Properties predicted by machine learning for real and hypothetical materials (not simulated directly):

trigonal Hg1 Mn1 O6 Te1 in P321
functional: ML-r2SCAN+U
shear modulus: 47.4 GPa